# Machine-learning estimates for known or invented materials

[ML-hybrid DFT (HSE06)] Ga₅As₃Se₃ (space group Pmm2), Se-on-As antisite defect (remark: further charges may be stable): E(+1/0) - E_VBM = 1.4 eV
[ML-DFT (r2SCAN)] amorphous Ti67Hf33 oxide (remark: a learned potential made the glass): εs = 26
[ML-r2SCAN+rVV10] Ca₂GeSe₃ (space group P3̄m1): me* = 0.3 m_e
[ML-r2SCAN with HSE06 band edges] AlGaSb₂(001) with a Mo₂B overlayer (remark: this method failed a lab check): Schottky barrier Φn = 0.5 eV